Predictions of a model fitted to DFT for real and hypothetical materials (not simulated directly).

- HfSi2(010) on a rhombohedral Al2O3(01-12) substrate: ML-r2SCAN+rVV10 minimum interfacial distance 2.1 Å
- Ba3CaGe2O8 (P-3m1): ML-r2SCAN Debye temperature from the mean lattice vibrational frequency 585 K
- LaHf3N5 (Cm, no. 8): ML-r2SCAN predicted minimum direct band gap 1.2 eV
- Tl5Sn4Te14AsP4 (Imm2, no. 44): ML-r2SCAN elastic constant C12 14 GPa
- PdCrHfO7 (P-3, no. 147): ML-r2SCAN largest atomic magnetic moment 0.9 μ_B
- Ba6PtGd2O (Fm-3m, no. 225): ML-r2SCAN T_vis of a 10 nm film 47 %
- Sc5AuS4 (C2/m, no. 12): ML-r2SCAN+rVV10 imaginary part of the dielectric constant due to interband transitions at 3 eV 4.1
- Cu7Sb (C2/m): ML-r2SCAN elastic constant C66 50 GPa
- MgS2O6F2 (P-3, no. 147): ML-HSE06 sub-bandgap reflectance 0.034
- Na3GaH6 (Pnma): ML-r2SCAN + spin-orbit coupling SOC-induced conduction-band spin splitting 0 meV
- Ta24Se27S49 glass: ML-r2SCAN+rVV10 (remark: a learned potential made the glass) CN_avg 4
- CsLiHfS3 (Cmcm, no. 63): ML-r2SCAN+rVV10 cohesive energy per atom 4.8 eV per atom